Predictions of a model fitted to DFT for possibly hypothetical materials (not calculations).

Crystal & Space group & Functional & Resistivity ρ at 300 K [micro-ohm cm] \\
\hline
Nd2CoZn & P21/m & ML-DFT (r2SCAN) & 112 \\
YHf & Pmma & ML-DFT (r2SCAN) & 85 \\
Rh3Sn2Ge & C2/m & ML-PBEsol+SOC & 24.7 \\
Ti6Si2Ge9 & Immm & ML-DFT (r2SCAN) & 38.1 \\
Tb3Dy2Te6 & C2/m & ML-DFT (r2SCAN) & 39.5 \\
YC & Cc & ML-DFT (r2SCAN) & 89 \\
TaFeTc & P4/mbm & ML-DFT (PBEsol) & 30.9 \\
YIrZn11 & C2/m & ML-PBEsol+SOC & 27.0 \\